Surrogate-model predictions

Calculations on the C_N-Ca_Ga pair in wurtzite GaN with ML-estimated HSE06 yield a defect-pair binding energy for C_N(-1) + Ca_Ga(-1) → C_N–Ca_Ga(-2) of -1.16 eV.

With ML-HSE06, we obtain for a selenium atom occupying an oxygen site beside silver replacing a silicon atom in sinoite (Si2N2O) a binding energy (positive if they attract) (between neutral defects) of 2.75 eV.

Calculations on the Al_Ga-O_As complex in ZB GaAs with surrogate HSE06 yield a neutral binding energy of 0.45 eV.

With ML-predicted HSE06, we obtain for C on the F sublattice and Ta at a site normally held by Ca side by side in fluorite CaF2 a binding energy, neutral complex from neutral partners of 5.65 eV.

With ML-predicted HSE06, we obtain for Ti occupying one B site next to a single B atom replacing N in h-BN (P63/mmc) a complex binding energy with E_F at the conduction band's bottom of 0.28 eV.

With ML-estimated HSE06, we obtain for a complex of a single Sb atom replacing Zn and In occupying one Zn site at nearest-neighbour separation in wurtzite ZnO a reaction energy gain for In_Zn(+1) + Sb_Zn(+1) → In_Zn–Sb_Zn(+2) of -0.39 eV.

With estimated HSE06, we obtain for the S-on-O substitution next to an extra Fe atom between lattice sites in bixbyite In2O3 a binding energy for E_F pinned at the host's own trapped hole's level of -3.56 eV.

Calculations on the nearest-neighbour pair of the Cu interstitial and S on the Si sublattice in silicon with estimated HSE06 yield a defect-pair binding energy for S_Si(0) + Cu_i(0) → S_Si–Cu_i(0) of 1.14 eV.